Within ML-DFT-r2SCAN, Tb3VO7 (Cmcm, orthorhombic) is found to have a c_v at 298 K of 0.335 kJ/(kg K). Within ML-DFT-r2SCAN, Zr2Zn (I4/mmm, tetragonal) is found to have a c_v at 298 K of 0.289 kJ/(kg K). TaMg7 (P-6m2, hexagonal) was studied in ML-DFT-r2SCAN, where its c_v at 298 K equals 0.553 kJ/(kg K). Within ML-r²SCAN+rVV10, Zr3GaP6Se22 (Fddd, orthorhombic) is found to have a c_v at 298 K of 0.321 kJ/(kg K). YZn4BiSeS6 (R3m, rhombohedral) was studied in ML-r²SCAN+rVV10, where its c_v at 298 K equals 0.359 kJ/(kg K). CsErZnSe3 (Cmcm) was studied in ML-r²SCAN+rVV10, where its c_v at 298 K equals 0.239 kJ/(kg K). Within ML-DFT-r2SCAN, Zr2Pd3Zn (P4mm) is found to have a c_v at 298 K of 0.252 kJ/(kg K). Dy2O2(O2) (P-3m1, trigonal) was studied in ML-DFT-r2SCAN, where its c_v at 298 K equals 0.305 kJ/(kg K). Al3Ni2Sn (Fd-3m, cubic) was studied in ML-DFT-r2SCAN, where its c_v at 298 K equals 0.431 kJ/(kg K). HfThNi10Ag2 (R-3m, rhombohedral) was studied in ML-DFT-r2SCAN, where its c_v at 298 K equals 0.271 kJ/(kg K). aluminum monosulfide (C2/m, monoclinic) was studied in ML-r²SCAN+rVV10, where its c_v at 298 K equals 0.693 kJ/(kg K). Within ML-DFT-r2SCAN, Ca2LuW2O8(AsO4) (R-3) is found to have a c_v at 298 K of 0.376 kJ/(kg K). SrMnCrClO4 (P1) was studied in ML-r²SCAN+U+rVV10, where its c_v at 298 K equals 0.539 kJ/(kg K). F2(SeO3)2(SeO4) (C2/c, monoclinic) was studied in ML-DFT-r2SCAN, where its c_v at 298 K equals 0.599 kJ/(kg K). MgRh2Se4 (Fd-3m, cubic) was studied in ML-DFT-r2SCAN, where its c_v at 298 K equals 0.297 kJ/(kg K). Within ML-DFT-r2SCAN, Nd2HgO4 (C2/m) is found to have a c_v at 298 K of 0.265 kJ/(kg K). double perovskite calcium orthotellurate was studied in ML-DFT-r2SCAN, where its c_v at 298 K equals 0.563 kJ/(kg K). Within ML-DFT-r2SCAN, SrCV2O8 (P-3, trigonal) is found to have a c_v at 298 K of 0.616 kJ/(kg K). Within ML-DFT-r2SCAN, K2Tl(OH)6 (P-42m, tetragonal) is found to have a c_v at 298 K of 0.576 kJ/(kg K). Li2NiB2 (P4/mbm, tetragonal) was studied in ML-DFT-r2SCAN, where its c_v at 298 K equals 0.921 kJ/(kg K). Within ML-DFT-r2SCAN, NiAgSi2 (P2_1/m, monoclinic) is found to have a c_v at 298 K of 0.398 kJ/(kg K). Within ML-DFT-r2SCAN, YGaO3 (Pnma) is found to have a c_v at 298 K of 0.471 kJ/(kg K). Within ML-r²SCAN+rVV10, As2Te2S (P-1, triclinic) is found to have a c_v at 298 K of 0.270 kJ/(kg K). Within ML-DFT-r2SCAN, Lu2ScIrO6 (P2_1/c, monoclinic) is found to have a c_v at 298 K of 0.288 kJ/(kg K).